crystal	space group	method	refractive index at 589 nm
NaCu2Fe2Si5O14(OH)	P-1, No. 2	ML-r²SCAN+U shifted to the HSE06 gap	1.7
Bi3SbSe3	P2_1/m, No. 11	ML-r²SCAN+rVV10 shifted to the HSE06 gap	4.0
Y3Ag3HfTe8	R-3m, No. 166	ML-r²SCAN+rVV10 shifted to the HSE06 gap	4.0
Cs3KMn2Cl8	P-3m1, No. 164	ML-r²SCAN+U+rVV10 shifted to the HSE06 gap	1.6
Li8OBr3Cl3	R-3m	ML-r²SCAN shifted to the HSE06 gap	1.7
La3Y21Co4Br40	P2221	ML-r²SCAN+rVV10 shifted to the HSE06 gap	2.4
PbCdI2Cl2	C2/m, No. 12	ML-r²SCAN+rVV10 shifted to the HSE06 gap	2.3
W2Si3O12	R-3c, No. 167	ML-r²SCAN shifted to the HSE06 gap	2.0
Li6MnO4	P-42m, No. 111	ML-r²SCAN+U shifted to the HSE06 gap	1.7
ReAsO2F8	P2_1/c, No. 14	ML-r²SCAN+rVV10 shifted to the HSE06 gap	1.6
NaBiSe2	Pc, No. 7	ML-r²SCAN+rVV10 shifted to the HSE06 gap	4.0
Rb2Si7PF17	Cmm2, No. 35	ML-r²SCAN+rVV10 shifted to the HSE06 gap	1.6